{"formula": "amorphous 86.6SiO₂·10.3SrO·3.1B₂O₃", "xc": "ML-r²SCAN+rVV10", "remark": "a learned potential made the glass", "modulus of elasticity in tension [GPa]": 61}
{"formula": "amorphous Ca₇₅Al₁₃W₈Ti₄", "xc": "ML-r²SCAN", "remark": "a learned potential made the glass; the modulus is about 15% above a fully relaxed glass's", "modulus of elasticity in tension [GPa]": 22}
{"formula": "amorphous 51.2HfO₂·19B₂O₃·29.8SiO₂", "xc": "ML-r²SCAN+rVV10", "remark": "a learned potential made the glass", "modulus of elasticity in tension [GPa]": 83}
{"formula": "amorphous 73Nb₂O₅·27La₂O₃", "xc": "ML-r²SCAN+rVV10", "remark": "a learned potential made the glass", "modulus of elasticity in tension [GPa]": 71}
{"formula": "amorphous Ti₅₉Zr₂₉Si₁₂", "xc": "ML-r²SCAN", "remark": "a learned potential made the glass; the modulus is about 15% above a fully relaxed glass's", "modulus of elasticity in tension [GPa]": 97}
{"formula": "amorphous Co₈₉Ta₆Nb₃Zr₂", "xc": "ML-r²SCAN", "remark": "a learned potential made the glass; the modulus is about 15% above a fully relaxed glass's", "modulus of elasticity in tension [GPa]": 161}
{"formula": "amorphous Ge14As16Sb18Te52", "xc": "ML-r²SCAN+rVV10", "remark": "a learned potential made the glass", "modulus of elasticity in tension [GPa]": 22}
{"formula": "amorphous Ge23Te56S21", "xc": "ML-r²SCAN+rVV10", "remark": "a learned potential made the glass", "modulus of elasticity in tension [GPa]": 19}
{"formula": "amorphous Co87Y10B3", "xc": "ML-r²SCAN", "remark": "a learned potential made the glass; the modulus is about 15% above a fully relaxed glass's", "modulus of elasticity in tension [GPa]": 123}
{"formula": "amorphous Al oxynitride with 23% N", "xc": "ML-r²SCAN+rVV10", "remark": "a learned potential made the glass", "modulus of elasticity in tension [GPa]": 181}
{"formula": "amorphous 35.1B₂O₃·64.9ZnO", "xc": "ML-r²SCAN+rVV10", "remark": "a learned potential made the glass", "modulus of elasticity in tension [GPa]": 68}
{"formula": "amorphous 60.7HfO₂·34.6TiO₂·4.7Ta₂O₅", "xc": "ML-r²SCAN+rVV10", "remark": "a learned potential made the glass", "modulus of elasticity in tension [GPa]": 136}
{"formula": "amorphous Al44Si35Hf13Zr8 oxynitride with 46% N", "xc": "ML-r²SCAN+rVV10", "remark": "a learned potential made the glass", "modulus of elasticity in tension [GPa]": 168}
{"formula": "amorphous 61.5SiO₂·28.6HfO₂·9.9P₂O₅", "xc": "ML-r²SCAN+rVV10", "remark": "a learned potential made the glass", "modulus of elasticity in tension [GPa]": 68}
{"formula": "amorphous 68.1Ta₂O₅·18.5GeO₂·13.4ZrO₂", "xc": "ML-r²SCAN+rVV10", "remark": "a learned potential made the glass", "modulus of elasticity in tension [GPa]": 91}
{"formula": "amorphous Cu₉₀C₁₀ (density 2.319 g/cm³)", "xc": "ML-r²SCAN+rVV10", "remark": "a learned potential made the glass", "modulus of elasticity in tension [GPa]": 117}